Estimates for ideal, clean interfaces

orthorhombic CaAg(111)/orthorhombic InS(100); ML-predicted r2SCAN+rVV10 (remark: this method failed a lab check: work of separation); work of separation 1.54 J/m²
tetragonal Sn(110)/monoclinic Nb₆C₅(110); ML-predicted r2SCAN+rVV10; work of separation 2.43 J/m²
hexagonal CdSe(101̄0)/trigonal BaMg₂Bi₂(0001); ML-predicted r2SCAN+rVV10; work of separation 0.71 J/m²
Pnma SrTa2O6(100) on F-43m ZnS(110); ML-predicted r2SCAN+rVV10; work of separation 1 J/m²
cubic ZrRh₃(100)/bcc Li(110); ML-predicted r2SCAN+rVV10; work of separation 3.04 J/m²
antiperovskite Ti₃InN(100)/tetragonal MgSiAs₂(101); ML-predicted r2SCAN+rVV10 (remark: this method failed a lab check: work of separation); work of separation 2.29 J/m²
fcc Pt(111)/monoclinic ZrTe₃(001); ML-predicted r2SCAN+rVV10; work of separation 1.51 J/m²
hexagonal Hf(0001)/scheelite-type CaZnF₄(001); ML-predicted r2SCAN+rVV10 (remark: this method failed a lab check: work of separation); work of separation 2.6 J/m²
AgMg(110) deposited on BaF₂(110) (fluorite structure); ML-predicted r2SCAN+rVV10 (remark: this method failed a lab check: a work of adhesion's change between two substrates); work of separation 0.7 J/m²
hcp Er(0001)/tetragonal W₂B(211); ML-predicted r2SCAN+rVV10; work of separation 3.95 J/m²
rock-salt GdSb(100)/hexagonal MgTe(101̄0); ML-predicted r2SCAN+rVV10 (remark: this method failed a lab check: work of separation); work of separation 0.65 J/m²
Al₃Sc(111) deposited on LaInO₃(010) (orthorhombic perovskite structure); ML-predicted r2SCAN+rVV10 (remark: this method failed a lab check: a work of adhesion's change between two substrates); work of separation 2.82 J/m²